These calculated values have been blurred a little, so none is exact

According to approximate HSE06, V_O–La_Hf in ferroelectric orthorhombic HfO2 has a complex binding energy for E_F at the CBM (positive if bound) of 0.6 eV.

According to approximate HSE06, Be on Ga's site next to Sn on Ga's site in zinc-blende GaAs (space group F-43m) has a complex binding energy for E_F at midgap (positive if bound) of 0.38 eV.